Within ML-r2SCAN with HSE06 band edges, F on S's site in ZnGa2Se2S2 (space group P1) (remark: further charges may be stable) is found to have an E(+1/0) - E_VBM of 1.88 eV.